Neural-network predictions for known or invented materials (not calculations)

compound, space group, system, theory, remark, result
Rh3Zr–amorphous SiO2 interface, -, -, ML-r²SCAN, a learned potential made the glass; this method failed a lab check, WF_eff 4.29 eV
YAP (yttrium orthoaluminate), -, (121) face, ML-r2SCAN+U, -, IP 6.80 eV
"β-Al1.5In0.5O3/β-Al0.5In0.5GaO3 heterojunction, pseudomorphic on β-Ga2O3(010)", -, -, an ML model of a dielectric-dependent hybrid+SOC, this method failed a lab check, conduction band offset ΔEc (positive if lower in the first layer) -0.93 eV
CdSbSe, Pmn21, (110) surface, ML-RPBE, -, RPBE ΔE_ads(*H) 0.68 eV
"In0.1875Ga0.8125Sb/CdS0.25Se0.75 heterojunction, pseudomorphic on In0.25Al0.75As(001)", -, -, ML-HSE06+SOC, this method failed a lab check, conduction band offset ΔEc (positive if lower in the first layer) -0.71 eV
"In0.25Al0.75As0.9375P0.0625/Al0.875Ga0.125As0.3125Sb0.6875 heterojunction, pseudomorphic on InAs0.75P0.25(001)", -, -, ML-HSE06+SOC, this method failed a lab check, valence band offset ΔEv (positive if lower in the second layer) -0.34 eV
Co2O2Y, #63, -, ML-r²SCAN, without LO-TO splitting, highest-frequency Γ mode without LO–TO splitting 585 cm⁻¹
Rh3Ru2, #12, -, ML-r2SCAN+rVV10, -, shear modulus 189 GPa
Rb2Se2, P-62m, "F on Se's site, in the growth that favours it most", ML-r2SCAN+rVV10 with HSE06 band edges, further charges may be stable, formation energy for EF in the middle of the band gap 0.73 eV
BiBrCdO2, #137, H_i, ML-DD-RSH-CAM, further charges may be stable, trap level Et − Ev (0/-1) 3.83 eV
O5SY2, #62, -, ML-r²SCAN, -, ΔEf -2.98 eV per atom
CaTe2, Pa-3, interstitial Te, ML-HSE06, further charges may be stable, trap level Et − Ev (+1/0) 0.41 eV
glassy Bi18.7Nb9.2Ge5.3Al2.1O64.7, -, -, ML-r²SCAN, a learned potential made the glass, dielectric constant κ (static) 23.5
Ta/CdSe(000-1), -, -, ML-r²SCAN, -, interface energy 0.08 J m-2
Co4Ge6Si5Y, #11, -, ML-r²SCAN, -, predicted band gap 0.00 eV
Al7Ga3B2O18, C2/m, -, ML-r²SCAN, -, mh 7.3 m_e